At the ML-DFT-r2SCAN level, non-crystalline Si₀.₈₅Mg₀.₁₅O₁.₀₈₄N₀.₅₁ (remark: a learned potential made the glass) shows a ΔE_form of -2.23 eV atom⁻¹.
At the ML-r²SCAN+rVV10 level, Pd(111) deposited on Al-ended Ti₂AlN(0001) (remark: this method failed a lab check) shows a work of interfacial separation per unit area of 4.72 J m⁻².
At the ML-DFT-r2SCAN level, AlAsS (space group P1̄) shows a B0 of 21.0 GPa.
At the ML-r²SCAN+rVV10 level, monolayer WSi2N4 on NbC(100) shows an ideal work of separation (unrelaxed) of 0.43 J m⁻².
At the ML-r²SCAN+rVV10 level, Rb₃Li₂InBr₆ (space group P2₁) shows a mh of 3.9 m₀.
According to ML-DFT-r2SCAN, KAgHfSeS2 (space group P21/m) has an electron effective mass of 0.82 m₀.
According to ML-DFT-r2SCAN, the (11-23) surface of Mg2Sb3Ga (space group R-3m) has a surface formation energy of 0.36 J m⁻².
According to ML-r²SCAN with HSE06 band edges, the GaN(0001̄)/ZrB₁₂ interface (remark: this method failed a lab check) has a Schottky barrier Φn of -0.07 eV.
According to ML-r²SCAN with HSE06's shift, non-crystalline (SiO₂)₀.₈₁(K₂O)₀.₁₉ (remark: a learned potential made the glass; this method failed a lab check) has a predicted Tauc-plot optical bandgap of 6.07 eV.
At the ML-r²SCAN with hybrid band edges level, the interface between a-Ta₀.₉Hf₀.₁O₂.₄₅ and InAs (remark: a learned potential made the glass; this method failed a lab check) shows a CBM of the insulator relative to the semiconductor of 2.64 eV.
At the ML-DFT-r2SCAN level, Ta₇Rh₂₃Pt₁₀ (space group P6̄m2) shows a predicted E_gap of 0.00 eV.
According to ML-DFT-r2SCAN, BaMg₂Pb₂ (space group P4/nmm) has a B0 of 36.7 GPa.